Surrogate-model predictions for possibly hypothetical materials (not first-principles results).

KMg4P3 (space group R-3m, no. 166), temperature: 300 by ML-r2SCAN+rVV10 => mean lattice thermal conductivity with one isotope of each element at 300 K by the Boltzmann equation in r2SCAN 4 W/(m K)
YCuMgSe3 (space group P21/m), temperature: 300 by ML-r2SCAN => mean lattice thermal conductivity with one isotope of each element at 300 K by the Boltzmann equation in r2SCAN 1.7 W/(m K)
RbNbO2 (space group P6_3/mmc, no. 194), temperature: 300 by ML-r2SCAN => mean lattice thermal conductivity with one isotope of each element at 300 K by the Boltzmann equation in r2SCAN 26 W/(m K)
Li3FeSiO5 (space group Pna2_1, no. 33), at 300 K by ML-r2SCAN+U => isotopically pure lattice thermal conductivity 10 W/(m K)
Li2BaSnSe4 (space group Pmc2_1, no. 26), at 300 K by ML-r2SCAN => isotopically pure lattice thermal conductivity 1.3 W/(m K)
Mn3Ga2Cr12Se24 (space group I-4m2, no. 119) by ML-r2SCAN => mean lattice thermal conductivity with one isotope of each element at 300 K by the Boltzmann equation in r2SCAN 7 W/(m K)
In6Se3S2 (space group P2_1/m, no. 11), at 300 K by ML-r2SCAN+rVV10 => isotopically pure lattice thermal conductivity 0.5 W/(m K)
HfAt2Cl2 (space group Immm, no. 71) by ML-r2SCAN+rVV10 => mean lattice thermal conductivity with one isotope of each element at 300 K by the Boltzmann equation in r2SCAN 1.2 W/(m K)
ZnGeSbP (space group Cc, no. 9) by ML-r2SCAN => mean lattice thermal conductivity with one isotope of each element at 300 K by the Boltzmann equation in r2SCAN 17 W/(m K)
La2Te3O12 (space group C2/c, no. 15) by ML-r2SCAN => mean lattice thermal conductivity with one isotope of each element at 300 K by the Boltzmann equation in r2SCAN 4 W/(m K)
Y2FeAlO6 (space group R-3, no. 148), at 300 K by ML-r2SCAN+U => isotopically pure lattice thermal conductivity 4 W/(m K)
Ga3O4 (space group P-1, no. 2), at 300 K by ML-r2SCAN+U => isotopically pure lattice thermal conductivity 9 W/(m K)
BeInAlTe4 (space group I-4, no. 82), at 300 K by ML-r2SCAN+rVV10 => isotopically pure lattice thermal conductivity 6 W/(m K)
BaPaS3 (space group Pnma, no. 62), at 300 K by ML-r2SCAN+rVV10 => isotopically pure lattice thermal conductivity 1.5 W/(m K)
PrMg2NbN4 (space group Pnma, no. 62) by ML-r2SCAN => mean lattice thermal conductivity with one isotope of each element at 300 K by the Boltzmann equation in r2SCAN 6 W/(m K)
Be6CoPtTe8 (space group Pmm2), temperature: 300 by ML-r2SCAN+rVV10 => mean lattice thermal conductivity with one isotope of each element at 300 K by the Boltzmann equation in r2SCAN 22 W/(m K)
KSi2TaO6 (space group C2/c, no. 15), at 300 K by ML-r2SCAN+U => isotopically pure lattice thermal conductivity 6 W/(m K)
gallium(II) sulfide (space group P6_3/mmc, no. 194), at 300 K by ML-r2SCAN+rVV10 => isotopically pure lattice thermal conductivity 30 W/(m K)
silver cobalt oxide (space group R-3m, no. 166), temperature: 300 by ML-r2SCAN => mean lattice thermal conductivity with one isotope of each element at 300 K by the Boltzmann equation in r2SCAN 87 W/(m K)
RuGeTe (space group P2_13, no. 198), at 300 K by ML-r2SCAN => isotopically pure lattice thermal conductivity 14 W/(m K)
Sc2SnS5 (space group Imm2, no. 44) by ML-r2SCAN+rVV10 => mean lattice thermal conductivity with one isotope of each element at 300 K by the Boltzmann equation in r2SCAN 6 W/(m K)
K3PbHfTe4I (space group P2_1/c, no. 14) by ML-r2SCAN+rVV10 => mean lattice thermal conductivity with one isotope of each element at 300 K by the Boltzmann equation in r2SCAN 0.4 W/(m K)
CoGa2SnO6 (space group R3, no. 146), at 300 K by ML-r2SCAN+U => isotopically pure lattice thermal conductivity 10 W/(m K)
calcium monophosphide (space group P-62m, no. 189), at 300 K by ML-r2SCAN+rVV10 => isotopically pure lattice thermal conductivity 9 W/(m K)